{"compound": "KCrTiS4", "space_group": "Pm, No. 6", "method": "ML-r²SCAN shifted to the HSE06 gap", "birefringence at 589 nm": 1.06}
{"compound": "GaZrNi", "space_group": "I-4m2, No. 119", "method": "ML-r²SCAN", "Young's modulus [GPa]": 180}